Estimates from a network trained on simulations for possibly hypothetical materials

ordered Ba0.25Ca5.75ZrO8 (Cmmm, No. 65) | ML-r2SCAN | static relative permittivity 15.4
Ag3ScS3 (R-3, No. 148) | ML-r2SCAN | static relative permittivity 22.3
CaBe2Al2N4 (Cm, No. 8) | ML-r2SCAN | static relative permittivity 12.8
KErO2 (R-3m, No. 166) | ML-r2SCAN | static relative permittivity 13.2
Ti3SbO8 (P2, No. 3) | ML-r2SCAN | static relative permittivity 54.6
Ca6Nb4B15O33F11 (P-1) | ML-r2SCAN | static relative permittivity 8.2
Tl2CaS2 (R-3m, No. 166) | ML-r2SCAN | static relative permittivity 19.0
Na2Mo3Se4 (P-1, No. 2) | ML-r2SCAN and HSE06 | static relative permittivity 13.4
Ca4Zn2B3C9O15N9 (P1) | ML-HSE06 | static relative permittivity 8.0
Li2NbF6 (P-31m, No. 162) | ML-r2SCAN | static relative permittivity 8.0
B3CoO6 (Cmc21, No. 36) | ML-HSE06 | static relative permittivity 9.3
Ti3Ni4As4 (C2) | ML-r2SCAN and r2SCAN+rVV10 | static relative permittivity 26.1
CaFe2O4-type SrY2O4 | ML-PBE0 | static relative permittivity 19.1
Ba2Cu2US5 (C2/m, No. 12) | ML-r2SCAN | static relative permittivity 14.8
Ge3SiTe5 (P21/c, No. 14) | ML-r2SCAN | static relative permittivity 28.2
SrO2 (Pnma, No. 62) | ML-r2SCAN | static relative permittivity 10.8
TlInSiSe2S2 (P21, No. 4) | ML-r2SCAN+rVV10 | static relative permittivity 15.9
Cu2PdO3 (P21/c) | ML-r2SCAN+U, with HSE06's ε∞ | static relative permittivity 10.4
NaBiP4O12 (P21/c) | ML-r2SCAN | static relative permittivity 9.5
AgGd2AsTe2 (I-4m2, No. 119) | ML-HSEsol | static relative permittivity 20.7
RbVP2S7 (C2, No. 5) | ML-r2SCAN and r2SCAN+rVV10 | static relative permittivity 10.7
Sr3MgGeN4 (Pnna) | ML-r2SCAN | static relative permittivity 16.3
Cs2HfF6 (P-3m1, No. 164) | ML-r2SCAN | static relative permittivity 7.3
Zn2InOF5 (Cmmm) | ML-r2SCAN and HSE06 | static relative permittivity 8.9
RaHo2PdO5 (P4/mbm) | ML-r2SCAN | static relative permittivity 22.5
Gd2Tm2Zr3O12 (C2/m, No. 12) | ML-r2SCAN, with HSE06's ε∞ | static relative permittivity 28.1
Cs2Ca2(SO4)3 (P213) | ML-HSE06 | static relative permittivity 6.9
KVOF3 (Pbam, No. 55) | ML-r2SCAN+U and HSE06 | static relative permittivity 6.51
ordered MgSiAs0.5P1.5 (P21, No. 4) | ML-r2SCAN | static relative permittivity 10.1
Al(OH)2Br·2H2O (C2/c, No. 15) | ML-r2SCAN and r2SCAN+rVV10 | static relative permittivity 4.86
LaCuO2(O2) (P-1, No. 2) | ML-r2SCAN+U and HSE06 | static relative permittivity 12.4
BaAg6F8 (R-3, No. 148) | ML-r2SCAN | static relative permittivity 12.7